1. Ba2SrTc2N6 in C2/m: ML-r²SCAN bulk elastic modulus 68 GPa
2. junction between AlGaAs (Al content 37.5%) and SiGe (Ge content 25%), strained to In0.5Ga0.5P (001): ML-HSE06 + spin-orbit coupling (remark: this method failed a lab check) valence band offset (Al0.375Ga0.625As relative to Si0.75Ge0.25) -0.24 eV
3. Ge37Se39Te24 glass: an ML model of a learned potential volumetric mass density 4.66 g cm⁻³
4. CoSn2(110) (I4/mcm)/CoAl2O4(100) (Fd-3m) interface: ML-r²SCAN+rVV10 with HSE06 band edges (remark: this method failed a lab check) electron injection barrier 2.78 eV
5. Cs3Rb2Na6Ag4Br15 in Cm: ML-r²SCAN+rVV10 electron effective mass 0.41 m₀
6. Tm7MoS11 in P-4m2: ML-r²SCAN electrical resistivity at 300 K 73 μΩ·cm
7. CaIr2Si2 in P4/nmm: ML-r²SCAN, quasi-harmonic to first order direction-averaged linear expansion coefficient αL(300 K) computed with the r2SCAN functional 8.6 ppm/°C
8. amorphous B0.6Nb0.4O1.9 on monolayer WSe2: ML-r²SCAN with hybrid band edges (remark: a learned potential made the glass; this method failed a lab check) conduction band offset (B0.6Nb0.4O1.9 relative to WSe2) 0.02 eV
9. ZnFeTi(PO4)3 in R3c: ML-r²SCAN+U (remark: without LO-TO splitting) highest Γ-point phonon frequency 1222 1/cm
10. Pd(001) on LaPO4(010) (monazite structure): ML-r²SCAN+rVV10 with HSE06 band edges electron injection barrier 4.20 eV
11. Sr2CaP2 in Ibam, O_P center: ML-r²SCAN+rVV10 with HSE06 band edges (remark: further charges may be stable) transition level ε(0/1-) measured from the VBM 1.62 eV
12. Sm2Co5Ga2 in R-3m, (10-17) facet: ML-r²SCAN γ_surf 1.57 J m-2